Compound	Space group	Functional	Resistivity times mean free path [×10⁻¹⁶ Ω m²]
HfRu4Sn3	I4/mmm	ML-r2SCAN	45
Ti5NiGa4	P4/mmm	ML-r2SCAN	14